# Output of a DFT surrogate for real and hypothetical materials (not first-principles results)

ML-r2SCAN+rVV10 with HSE06 band edges run on Cd4TeSeS2 (space group I-42m), point defect In_{Cd}, at the chemical potential limit most favorable to the defect (remark: further charges may be stable) finished: formation energy with Fermi level in mid gap = -0.37 eV
ML-hybrid DFT (HSE06) run on SrNaVO4 (space group P21/m), (010) surface plane, from the bulk band edges finished: ionization energy = 8.02 eV
ML-DFT (r2SCAN) run on Zr9Mo4Ge (space group P3) finished: estimated band gap = 0.00 eV
ML-r2SCAN with HSE06 band edges run on Al4SiC4 (space group P63mc), B on C's site, in the growth that favours it most (remark: further charges may be stable) finished: formation energy with Fermi level in mid gap = 0.68 eV